Rough figures, taken from calculations and perturbed at random.

If you need the unrelaxed work of separation for Pt3Ga/a-SiO2 (remark: a learned potential made the glass), approximate r2SCAN meta-GGA gives about 0.17 J/m2.
Note on interstitial F diffusion in diamond-cubic Ge (q=-1): three-dimensional migration energy with approximate HSE06 hybrid DFT is about 0.89 eV.
Approximate r2SCAN meta-GGA | In dissolved in Ir at 400 K | minimum segregation energy | -1.05 eV
The approximate HSE06 hybrid DFT result for the complex binding energy (neutral pair from neutral constituents, isolated defects minus complex) of the complex formed by a Si vacancy and Hf on the Si site (V_Si–Hf_Si) in α-quartz SiO2 (P3_221, No. 154) (remark: Hf_Si–v_Si can rearrange into a lower defect) is 2.66 eV.
At the approximate r2SCAN+rVV10 with HSE06 band edges level, the barrier height for holes going from Bi2Te2S to HfSSe for monolayer HfSSe stacked on monolayer Bi2Te2S (remark: this method failed a lab check: barrier for holes) is about 0.4 eV.
With exchange and correlation described by approximate HSE06 hybrid DFT, the E(2−/3−) - E_VBM for C on Al's site next to Si on Al's site in alpha-Al2O3 (R-3c) (remark: C_Al–Si_Al(-2) has rearranged away from the named sites; the host may rearrange around C_Al–Si_Al(-2); C_Al–Si_Al(-3) has rearranged away from the named sites; the host may rearrange around C_Al–Si_Al(-3)) is about 6.4 eV.
For Sn for Si in plane 3 (site 3, with 4 Si as neighbours) at a contact of amorphous Co0.50Si0.50 on Si, sample 2, the approximate r2SCAN (VASP, relaxed, force limit: 0.01) electron SBH shift is -0.1 eV.
Note that the approximate r2SCAN+rVV10 with HSE06 band edges barrier height for holes going from WS2 to Ca(OH)2 for monolayer calcium hydroxide stacked on monolayer tungsten disulfide (remark: this method failed a lab check: barrier for holes) is 0.6 eV.
If you need the Schottky barrier to the conduction band for CoSi2 on Si(110), with segregated Mo (remark: this method failed its lab check), approximate r2SCAN with HSE06 band edges gives 0.37 eV.
The table lists the approximate HSE06 hybrid DFT complex binding energy (neutral pair from neutral constituents, isolated defects minus complex) for the complex formed by Ca on the Ga site and C on the N site (Ca_Ga–C_N) in hexagonal GaN as about 0.34 eV.
The barrier height for holes going from GeO2 to Ba2In2O5 that approximate r2SCAN+rVV10 with HSE06 band edges assigns to tetragonal germanium dioxide (110) on top of barium indate (100) is -2.90 eV.
We report the approximate r2SCAN meta-GGA ΔE relative to the closest pair (lowest found, q = +3, d = 3.99 Å) for the complex formed by an O vacancy and F on the O site (V_O–F_O) in monoclinic HfO2 as about -0.4 eV.
Approximate r2SCAN+rVV10 puts the unrelaxed work of separation W_sep for monolayer lead iodide contacted by indium(101) at 0.12 J/m2.
The predicted partition energy E_part (in In0.5Al0.5As − in In0.5Ga0.5As) for an interfacial Ge impurity occupying the Al, Ga or In site in the In0.5Al0.5As-on-In0.5Ga0.5As(001) heterostructure (1.44×10¹⁴ per cm²), using approximate r2SCAN meta-GGA, is 0.1 eV.
The approximate HSE06 hybrid DFT number for the complex binding energy (neutral pair from neutral constituents, isolated defects minus complex) of the complex formed by Ga on the Al site and Ga on the Al site (Ga_Al–Ga_Al) in theta-Al2O3 is -0.12 eV.
